Estimates, from a fitted model

For each compound: ML-estimated electrical resistivity [μΩ·cm]; ML-estimated bulk modulus [GPa]
TaSiP [P4/nmm] | 78 191
Ho0.95Y0.05 | 99 41.3
TaPdGe | 154 183
TbEr2Ag3Ge3 | 97 93
Ti4PbO3 | 136 159
Cs0.98S0.02 | 26.5 2.06
CoB2 | 37.3 255
PrTiSi [P4/nmm] | 188 71